# Predictions of a model fitted to DFT for possibly hypothetical materials

We ran ML-r2SCAN+rVV10 with HSE06 band edges on Fm-3m Pb(100) on R-3m La2GeI2(0001) (remark: this method failed a lab check) and found that its electron barrier is -0.10 eV.

We ran ML-r2SCAN on RaGaSnH (P3m1) and found that its mean electron effective mass is 0.088 electron masses.